Estimated by a model fitted to DFT

Task: estimate the ML-estimated r2SCAN+rVV10 result for TmMg (110) grown on Hf$_2$N$_2$S (01-11) (remark: this method failed a lab check: work of separation).
Answer: work per unit area to separate the interface into two free surfaces 2.03 J/m2

Task: estimate the ML-estimated r2SCAN+rVV10 result for SiS$_2$ (010) grown on ZnP$_2$ (001).
Answer: work per unit area to separate the interface into two free surfaces 0.27 J/m2